Machine-learning estimates for materials that may not exist (not simulated directly):

We ran ML-r2SCAN with spin–orbit coupling on Ca2ZnHf2O7 in P-42_1m and found that its SOC-induced conduction-band spin splitting is 0.0 meV. When Ra3Ga3Mo2N3O9 in Cm is calculated with ML-r2SCAN with spin–orbit coupling, the SOC-induced conduction-band spin splitting is 0.6 meV. When C14H15NCl5 in P1 is calculated with ML-r2SCAN with spin–orbit coupling, the SOC-induced conduction-band spin splitting is 0.0 meV. When Rb4MgZnGe2 in Fddd is calculated with ML-r2SCAN with spin–orbit coupling, the SOC-induced conduction-band spin splitting is 0.0 meV. We ran ML-r2SCAN with spin–orbit coupling on magnesium orthostannate in Fd-3m and found that its SOC-induced conduction-band spin splitting is 0.0 meV. We ran ML-r2SCAN with spin–orbit coupling on Rb2TaSeF5 in I4mm and found that its SOC-induced conduction-band spin splitting is 1.0 meV. When RaGa2O4 in P6_322 is calculated with ML-r2SCAN with spin–orbit coupling, the SOC-induced conduction-band spin splitting is 0.0 meV. We ran ML-r2SCAN with spin–orbit coupling on RbAgPtF6 in P21/c and found that its SOC-induced conduction-band spin splitting is 0.0 meV.